Machine-learning estimates, not calculations

estimated r2SCAN+rVV10 gives a KMgF$_3$(110)/SrHfO$_3$(010) stack a work of separation W$_{sep}$ of 1.01 J m-2.

estimated r2SCAN+rVV10 predicts that a ScNi$_2$(110)/Si(110) stack (remark: this method failed a lab check: work of separation) has a work of separation W$_{sep}$ of 4.03 J m-2.

estimated r2SCAN+rVV10 gives a ThSe(100)/HfRu(100) stack a work of separation W$_{sep}$ of 3.14 J m-2.

estimated r2SCAN+rVV10 predicts that a CuAu(101)/AgCu$_2$PS$_4$(010) stack (remark: this method failed a lab check: work of separation) has a work of separation W$_{sep}$ of 1.01 J m-2.

estimated r2SCAN+rVV10 gives a TiO(001)/Zr$_5$Si$_3$(10-11) stack a work of separation W$_{sep}$ of 3.14 J m-2.

estimated r2SCAN+rVV10 predicts that a SrRuO$_3$(010)/WSi$_2$(110) stack has a work of separation W$_{sep}$ of 2.71 J m-2.

estimated r2SCAN+rVV10 gives a CaBr$_2$(110)/TeO$_2$(101) stack a work of separation W$_{sep}$ of 0.26 J m-2.

estimated r2SCAN+rVV10 predicts that an AgLaOS(001)/CuScO$_2$(11-20) stack has a work of separation W$_{sep}$ of 1.21 J m-2.